ML estimates for materials that may not exist:

[ML-r²SCAN] Ag₂₄RhSb₅I₃₀(0 0 1) surface (#12): ionization potential = 5.28 eV